## P6_3/m actinium chloride (10-11)/P-4m2 AlInP2(100) [zincblende (110)] junction, lattice match 2
ML-r2SCAN+rVV10 results
remark: this method failed a lab check
interfacial work of separation: 0.57 J/m^2

## I4/mcm pentamolybdenum trisilicide (110)/P6_3/mmc silver cobalt oxide (10-10) junction
ML-r2SCAN+rVV10 results
remark: this method failed a lab check
interfacial work of separation: 2.68 J/m^2